crystal	method	remark	interfacial cleavage energy [J m-2]
Hf (0001)/B-terminated Mo2B (001) (CuAl2 type) stack	ML-r2SCAN+rVV10	this method failed a lab check	4.96
Fe (110)/TeO2 (101) (paratellurite type) stack	ML-r2SCAN+rVV10	this method failed a lab check	2.05
Ga (010)/Hf-terminated SrHfO3 (010) (orthorhombic perovskite type) stack	ML-r2SCAN+rVV10	this method failed a lab check	0.95
Mg (0001)/Hf-terminated SrHfO3 (010) (orthorhombic perovskite type) stack	ML-r2SCAN+rVV10	this method failed a lab check	0.88
Cu3Au(111) on Ti-ended Ti5Si3(10−11) (Mn5Si3 structure)	ML-r2SCAN+rVV10	this method failed a lab check	3.21
CuAu (101)/Li-terminated LiAlO2 (101) (γ-LiAlO2 type) stack	ML-r2SCAN+rVV10	this method failed a lab check	0.64
In(101) on IrO2(101) (rutile structure)	ML-r2SCAN+rVV10	this method failed a lab check	2.13
Al(111) on Pd2Si(11−21) (Fe2P structure)	ML-r2SCAN+rVV10	this method failed a lab check	2.58
Be(0001) on SiC(10−10) (4H structure)	ML-r2SCAN+rVV10	this method failed a lab check	2.89
Bi (0001)/Ni2B (101) (CuAl2 type) stack	ML-r2SCAN+rVV10	this method failed a lab check	1.87
Ir (001)/AlF3 (01−12) (rhombohedral trifluoride type) stack	ML-r2SCAN+rVV10	this method failed a lab check	0.46
K(110) on MgF2(110) (rutile structure)	ML-r2SCAN+rVV10	this method failed a lab check	0.44
Cd (0001)/Mo-terminated MoC (0001) (tungsten carbide type) stack	ML-r2SCAN+rVV10	this method failed a lab check	2.54
Ir (111)/In2O3 (11−20) (corundum structure) stack	ML-r2SCAN+rVV10	this method failed a lab check	1.85
RuAl (110)/BaF2 (110) (fluorite type) stack	ML-r2SCAN+rVV10	this method failed a lab check	0.47
Pt (001)/HfC (110) (rock salt type) stack	ML-r2SCAN+rVV10	this method failed a lab check	5.10